# ML estimates for possibly hypothetical materials (not first-principles results)

ML-r2SCAN and r2SCAN+rVV10 run on La3NSe3 (P2_1/c) finished: static relative permittivity = 20.3
ML-r2SCAN meta-GGA run on Pt2Ru3Ta3 (P-3m1) finished: predicted E_gap = 0.00 eV
ML-r2SCAN+rVV10 run on Sn20.1Ga8.8In4.4Zn3.3O63.4 glass (remark: a learned potential made the glass) finished: formation energy per atom (E_form) = -1.80 eV per atom
ML-r2SCAN+U run on NiCsO2 (C2/m) finished: G-modulus = 12.4 GPa